Machine-learning estimates for possibly hypothetical materials (not simulated directly).

With ML-DFT (r2SCAN), we obtain for Mg6Rh in Cmcm, #63 a predicted bandgap of 0.00 eV.